Surrogate-model predictions (not first-principles results)

ML-r2SCAN meta-GGA gives Ni2 Sn2 Sr1 [C2/m, #12] an unscreened plasma frequency of 4.29 eV.
ML-r2SCAN meta-GGA predicts that Cu3 Mn2 Ni1 Pd44 Sc9 [Cmmm, #65] has an unscreened plasma frequency of 3.48 eV.
ML-r2SCAN meta-GGA predicts that In1 Ta1 Zr2 [P4/mmm, #123] has an unscreened plasma frequency of 4.15 eV.
ML-r2SCAN meta-GGA predicts that Be10Zn5Co3Ni6Sn3 [R3m] has an unscreened plasma frequency of 3.68 eV.